Please note that all values here are machine-learned estimates of the indicated method's results, not actual calculations or measurements. Some random noise has been added.

The ML-predicted r2SCAN value of the bulk-to-interface transfer energy (dopant energy at the best interface site minus that in the semiconductor) for an interface between V and Si(110) containing an extra F atom between lattice sites (remark: an idealized interface) is -1.39 eV.
In this work, the segregation energy per dopant atom for a substitutional As atom at the interface of Ge(111) with an overlayer of Yb$_{3}$Ge$_{5}$ (remark: an idealized interface) at the ML-predicted r2SCAN level is about -1.0 eV.
Our ML-predicted r2SCAN estimate of the segregation energy per dopant atom for Ge occupying one Si site at the interface that Si(111) forms with Ni$_{5}$Ga$_{3}$ (relaxed from COD 1523251) (remark: an idealized interface) is 0.4 eV.
Applied to Cu at an interstitial site at the interface that Si(111) forms with Pt$_{2}$Ge (remark: an idealized interface), ML-predicted r2SCAN gives the segregation energy per dopant atom as about -1.8 eV.
ML-predicted r2SCAN predicts the interface segregation energy (lowest-energy interface site minus semiconductor bulk site) for interstitial O at the interface that Ge(111) forms with Zr$_{5}$Ge$_{3}$ (remark: an idealized interface) to be -1.70 eV.
The predicted dopant segregation energy (best interface site relative to the semiconductor interior, negative if the interface is preferred) for an extra Zr atom between lattice sites at the NiGe/SiGe(110) interface (remark: an idealized interface), using ML-predicted r2SCAN, is -2.3 eV.
When substitutional Te on the Si site at the interface of Si(110) with an overlayer of TaGe$_{2}$ (remark: an idealized interface) is treated with ML-predicted r2SCAN, the segregation energy (energy change on moving the dopant from inside the semiconductor to its most stable interface site) is -1.98 eV.
